{"compound": "Al₂Pd₈Ge", "space_group": "C2/m, monoclinic", "method": "ML-DFT-r2SCAN", "imaginary part of the interband dielectric function at 1.25 eV": 23.3}
{"compound": "BeO(0001)A (P6₃mc) with a MnSe(100) (Fm3̄m) overlayer", "method": "ML-r2SCAN+rVV10 with HSE06 band edges", "conduction band lineup (MnSe measured from BeO) [eV]": -3.44}
{"compound": "IrSc₂Mn", "space_group": "I4̄2m, tetragonal", "method": "ML-DFT-r2SCAN", "magnetization M [Bohr magnetons per atom]": 0.001}
{"compound": "Na2SrMnO(PO4)2", "space_group": "Pnma", "method": "ML-r2SCAN+U", "energy offset ΔE to the next same-spin valence band [eV]": 0.000}
{"compound": "Mg3GaAl3Ge2", "space_group": "P-62m", "method": "ML-DFT-r2SCAN", "absorption cross section per unit volume of a small sphere in water from 400 to 700 nm [μm²/μm³]": 6.80}
{"compound": "NiIrZr₂", "space_group": "Pmc2₁, orthorhombic", "method": "ML-DFT-r2SCAN", "spectral extent of optical hyperbolicity [eV]": 0.000}
{"compound": "Mg14HgMnO16", "space_group": "Pmmm", "method": "ML-r2SCAN+U shifted to the HSE06 gap", "E_onset (direct absorption, α = 10/μm) [eV]": 4.06}
{"compound": "BaZr2In3", "space_group": "Cmcm", "method": "ML-DFT-r2SCAN", "reflectance at 550 nm [%]": 49.5}
{"compound": "HfGeSe₃", "space_group": "R3̄, rhombohedral", "method": "ML-DFT-r2SCAN", "shear sound velocity [km/s]": 1.62}
{"compound": "In₂Ag₂Al₂ZrMg", "space_group": "P4̄m2, tetragonal", "method": "ML-DFT-r2SCAN", "imaginary part of the interband dielectric function at 2 eV": 28.8}
{"compound": "La₈BeTe₆As₅Au₄", "space_group": "R3̄m, rhombohedral", "method": "ML-r2SCAN+rVV10", "maximum plasma frequency [eV]": 2.33}
{"compound": "TiNi₃Sr₂", "space_group": "P6₃/mmc, hexagonal", "method": "ML-DFT-r2SCAN", "universal anisotropy index A^U": 0.85}
{"compound": "Ga₄Ca₃Sr₃Se₃O₁₆", "space_group": "Ima2, orthorhombic", "method": "ML-DFT-r2SCAN", "E_coh per atom [eV atom⁻¹]": 4.91}
{"compound": "calcium pyroniobate", "space_group": "C2/c, monoclinic", "method": "ML-r2SCAN + spin-orbit coupling", "conduction-band spin splitting [meV]": 0.0}
{"compound": "RuCoMoRh", "space_group": "Pmmm, orthorhombic", "method": "ML-DFT-r2SCAN", "absorption cross section per unit volume of a small sphere in water from 400 to 700 nm [μm²/μm³]": 6.51}
{"compound": "GaInAg₂Te₂Se₂", "space_group": "C2, monoclinic", "method": "ML-r2SCAN+rVV10", "average phonon frequency [1/cm]": 118}
{"compound": "C₂₀H₂₀MnSe₆O₁₀", "space_group": "P1̄, triclinic", "method": "ML-r2SCAN+rVV10 shifted to the HSE06 gap", "ideal solar cell efficiency for a 0.5 μm thick absorber with direct absorption only [%]": 6.6}
{"compound": "strontium indium oxide", "space_group": "Cmc2₁, orthorhombic", "system": "300 K", "method": "ML-r2SCAN+U", "median mean free path of heat-carrying phonons [nm]": 21.1}
{"compound": "Zn₄MgYSb₄", "space_group": "P6̄m2, hexagonal", "method": "ML-DFT-r2SCAN", "unscreened plasma energy of the conduction electrons [eV]": 2.97}
{"compound": "RbBr", "space_group": "Fm-3m", "method": "ML-DFT-HSE06", "estimated minimum vertical band gap in the presence of SOC [eV]": 5.32}
{"compound": "ScCuBaTeSe₂", "space_group": "Cmcm, orthorhombic", "method": "ML-r2SCAN shifted to the HSE06 gap", "refractive index at a wavelength of 589 nm": 3.26}
{"compound": "Rb₃SiNO₃F₆", "space_group": "P6₃/mmc, hexagonal", "method": "ML-DD-r2SCANH", "Eg^dir − Eg (DD-r2SCANH) [eV]": 0.004}
{"compound": "RuLi₄H₅", "space_group": "I4/m, tetragonal", "method": "ML-DFT-r2SCAN", "cohesive energy Ec including the spin-orbit interaction [eV atom⁻¹]": 2.83}
{"compound": "Zn₂CuPr₄", "space_group": "I4/mmm, tetragonal", "method": "ML-DFT-r2SCAN", "dip position in the reflection spectrum [nm]": 547}